Surrogate-model predictions

Within ML-estimated HSE06, the Cr-Te pair (Cr_{i}–Te_{Si}) in silicon-I (remark: shallow levels aren't counted) is found to have a transition level above valence band (+2/+1) of 0.47 eV.
Vacancy-mediated W diffusion on the In sublattice in bixbyite indium oxide (neutral charge state) was studied in ML-predicted r2SCAN, where its migration barrier equals 3.47 eV.
Within surrogate HSE06, the Zr-Na pair (ZrHf–NaHf) in m-hafnium oxide is found to have a binding energy (positive if they attract) (between neutral defects) of 0 eV.
The N-Cl pair (NO–ClO) in rutile germanium dioxide was studied in ML-HSE06 (remark: shallow levels aren't counted), where its transition level above valence band (+4/+1) equals 0.15 eV.
Within ML-predicted HSE06, the H-Te pair (H_{i}–Te_{O}) in beta-gallium oxide (C2/m) is found to have a binding energy (positive if they attract) (Te_O(+4) + H_i(+1) → Te_O–H_i(+5)) of -0.9 eV.
The Sc-Cu pair (ScSi–CuSi) in hafnium silicate (HfSiO4) (I4_1/amd) was studied in surrogate HSE06, where its binding energy (positive if they attract) (between neutral defects) equals 0.62 eV.
Within ML-estimated HSE06, As on In's site next to a vacancy of In in zinc-blende InP (F-43m) is found to have a binding energy (positive if they attract) (As_In(+1) + v_In(-1) → As_In–v_In(0)) of 1.37 eV.
Within ML-HSE06, N on Si's site next to P on Si's site in 4H-SiC (P63mc) is found to have a binding energy (positive if they attract) (Fermi level at the valence band's top) of -0.35 eV.